# Output of a DFT surrogate (not simulated directly)

| crystal | space group | case | method | remark | result |
|---|---|---|---|---|---|
| tetragonal Mg2PtCu | P4/mmm, No. 123 | - | ML-DFT-r2SCAN | - | shear modulus 40.8 GPa |
| monoclinic MnNiBiTe6 | Pc, No. 7 | - | ML-r2SCAN+rVV10 | - | shear modulus 14.5 GPa |
| CrCuO2 | P21/m | Mg on Cu's site | ML-r2SCAN+rVV10 with HSE06 band edges | further charges may be stable | transition level above valence band (+1/0) 2.32 eV |
| Ir(001) on Hf-ended HfB2(0001) (aluminium diboride structure) | - | - | ML-r2SCAN+rVV10 | this method failed a lab check | work of separation 6.57 J/m² |
| orthorhombic Ca2GeO4 | Fddd, No. 70 | Ge on the Ca site, growth conditions most conducive to defect formation | ML-r2SCAN with HSE06 band edges | further charges may be stable | formation energy with Fermi level in mid gap 1.10 eV |
| K2Sc4O7 | P21/c | (10-2) surface | ML-r2SCAN+rVV10 | - | ionization energy 4.69 eV |
| Fm-3m RbF(100) on R-3m Ba2NF(10-14) | - | - | ML-r2SCAN+rVV10 with HSE06 band edges | - | valence offset (film less substrate) -5.55 eV |
| Ta2N (10-10)/hexagonal MoS2 (0001) interface | - | - | ML-r2SCAN+rVV10 | this method failed a lab check | work of separation 1.57 J/m² |
| orthorhombic Na2RbTaO4 | Cmc21, No. 36 | (010) surface plane | ML-DFT-r2SCAN | - | ionization energy 4.73 eV |
| tetragonal NiZnAu4 | P4/mmm, No. 123 | - | ML-DFT-r2SCAN | - | formation energy -0.06 eV per atom |
| GaAs0.5Sb0.5/MgSe on InP(001) | - | - | ML-HSE06 + spin-orbit coupling | this method failed a lab check | hole barrier from the first layer into the second 2.24 eV |
| rhombohedral NaLaO2 | R-3m, No. 166 | - | ML-DFT-r2SCAN | without LO-TO splitting | highest zone-center phonon 442 cm⁻¹ |